rhombohedral bismuth selenide (0001)/orthorhombic Bi₂MoO₆(100) by ML-r²SCAN+rVV10 (remark: this method failed a lab check) -> work of separation W_sep 0.3 J/m^2
cubic niobium carbide (100)/orthorhombic silicon disulfide (010) by ML-r²SCAN+rVV10 (remark: this method failed a lab check) -> work of separation W_sep 0.4 J/m^2
tetragonal titanium hydride (101)/orthorhombic ruthenium diarsenide (010) by ML-r²SCAN+rVV10 (remark: this method failed a lab check) -> work of separation W_sep 1.6 J/m^2
C2/c Bi2Se3O10(11-1) on R-3m Ba3As2O8(0001), fit 2 by ML-r²SCAN+rVV10 (remark: this method failed a lab check) -> work of separation W_sep 0.5 J/m^2
orthorhombic Si₂CN₄(100)/cubic strontium titanate (110) by ML-r²SCAN+rVV10 (remark: this method failed a lab check) -> work of separation W_sep 1.8 J/m^2
monoclinic dicopper tin trisulfide (010)/rhombohedral lanthanum aluminate (101̄4) by ML-r²SCAN+rVV10 (remark: this method failed a lab check) -> work of separation W_sep 1.3 J/m^2
Fm-3m Ag(111) on P-4m2 Ga2AsP(100) [zincblende (110)] by ML-r²SCAN+rVV10 (remark: this method failed a lab check) -> work of separation W_sep 1.2 J/m^2
Fm-3m Ca(111) on Fm-3m Cu(111), fit 4 by ML-r²SCAN+rVV10 (remark: this method failed a lab check) -> work of separation W_sep 2.3 J/m^2
R-3m RbSmO2(0001) on Cmcm Sr2Ta2O7(010), fit 2 by ML-r²SCAN+rVV10 (remark: this method failed a lab check) -> work of separation W_sep 0.4 J/m^2
hexagonal tantalum disilicide (101̄0)/C49 zirconium disilicide (010) by ML-r²SCAN+rVV10 (remark: this method failed a lab check) -> work of separation W_sep 3.9 J/m^2
trigonal silver subfluoride (101̄0)/cubic lead sulfide (111) by ML-r²SCAN+rVV10 (remark: this method failed a lab check) -> work of separation W_sep 0.9 J/m^2
A15 tungsten(111)/cubic aluminum phosphide (100) by ML-r²SCAN+rVV10 (remark: this method failed a lab check) -> work of separation W_sep 4.1 J/m^2